BaFeCuAgF9 (space group #149)
functional: ML-r²SCAN
mean electron mass: 10.4 m_e

AgGaSiO4 (space group R3c)
functional: ML-r²SCAN
mean electron mass: 0.50 m_e

Li2Mg3H8 (space group Cmce)
functional: ML-r²SCAN
mean electron mass: 0.56 m_e

RbAgZrSe3 (space group #11)
functional: ML-r2SCAN+rVV10
mean electron mass: 0.84 m_e

ScCl3 (space group C2/m)
functional: ML-r2SCAN+U+rVV10
mean electron mass: 3.2 m_e

Cd(TlO3)(OH)·H2O (space group Pbca)
functional: ML-r2SCAN+rVV10
mean electron mass: 0.37 m_e

CdPtTeO6 (space group P-31c)
functional: ML-r²SCAN
mean electron mass: 0.39 m_e

Pr4O(NO3)(OH)9 (space group #4)
functional: ML-r²SCAN
mean electron mass: 17.7 m_e

Sc3TiNbO9 (space group I4mm)
functional: ML-r²SCAN
mean electron mass: 1.51 m_e

H12C14Se2N3O9F7 (space group #1)
functional: ML-r2SCAN+rVV10
mean electron mass: 9.0 m_e

BaCdScF7 (space group #63)
functional: ML-r²SCAN
mean electron mass: 0.67 m_e

Ga2SiSe (space group #107)
functional: ML-r2SCAN+rVV10
mean electron mass: 0.30 m_e

Ra2Y2O5 (space group C2/m)
functional: ML-r²SCAN
mean electron mass: 0.55 m_e

Na2TiCl4 (space group #55)
functional: ML-r2SCAN+U+rVV10
mean electron mass: 13.4 m_e

Cs3Zn12BiPt2O20 (space group #15)
functional: ML-r²SCAN
mean electron mass: 0.63 m_e

CaTiPtPbO6 (space group #33)
functional: ML-r²SCAN
mean electron mass: 0.88 m_e

CdK2Cl8 (space group #44)
functional: ML-r2SCAN+U+rVV10
mean electron mass: 1.58 m_e

Tl3CeSc2Se6 (space group #12)
functional: ML-r2SCAN+rVV10
mean electron mass: 2.11 m_e

Ba4Sr4As5I (space group I-4)
functional: ML-r2SCAN+rVV10
mean electron mass: 0.57 m_e

Nb3VCo4Sn4O24 (space group P-31m)
functional: ML-r2SCAN+U
mean electron mass: 2.58 m_e

BaCa4Cu2N4 (space group #130)
functional: ML-r²SCAN
mean electron mass: 0.80 m_e

Lu2NpO6 (space group #136)
functional: ML-r²SCAN
mean electron mass: 16.0 m_e

Ac4CeSn2Br12 (space group #38)
functional: ML-r2SCAN+rVV10
mean electron mass: 5.4 m_e

ZrZn4Si2GeP8 (space group #14)
functional: ML-r²SCAN
mean electron mass: 0.60 m_e

Ba2CaO2F2 (space group #139)
functional: ML-r²SCAN
mean electron mass: 0.59 m_e

Cs2YNpSe4 (space group #10)
functional: ML-r2SCAN+rVV10
mean electron mass: 0.46 m_e

Rb2AuIBr6 (space group #14)
functional: ML-r2SCAN+rVV10
mean electron mass: 0.69 m_e

LuPaO4 (space group C2/m)
functional: ML-r²SCAN
mean electron mass: 4.3 m_e

Ag2In2Te3Se (space group #5)
functional: ML-r2SCAN+rVV10
mean electron mass: 0.076 m_e

Li3Mg2F7 (space group #139)
functional: ML-r²SCAN
mean electron mass: 0.64 m_e

Rb3SbTe4 (space group #36)
functional: ML-r2SCAN+rVV10
mean electron mass: 0.54 m_e

ordered Ba0.75Ca0.25S (space group #65)
functional: ML-r2SCAN+rVV10
mean electron mass: 0.46 m_e